RhCu5Pd12 [#65] by ML-r2SCAN meta-GGA → spin polarisation at Fermi level -37 %
KZnAlF6 [#150] by ML-DD-r2SCANH → excess of the least direct gap over the band gap by DD-r2SCANH 0.051 eV
Ta2AlC(0001)/Pr(0001) junction by ML-r2SCAN+rVV10 → contact potential 1.69 eV
RbCeVO5 [C2/c] by ML-r2SCAN meta-GGA → birefringence 0.256
MnNi4Ca [C2/m] by ML-r2SCAN meta-GGA → states at the Fermi level 0.713 per eV per atom
YRuIn3 [#221] by ML-r2SCAN meta-GGA → interband ε2 (3 eV) 14.9
Sr3Si2SnO9 [#164] by ML-HSE06 hybrid DFT → estimated least direct gap with spin-orbit coupling 4.32 eV
ordered In0.2Ga0.8Sb [#44], germanium incorporated on the antimony sublattice, in the growth limit that most favours this defect by ML-r2SCAN+rVV10 with HSE06 band edges (remark: further charges may be stable) → formation energy with Fermi level at valence band top (charge -1) 0.43 eV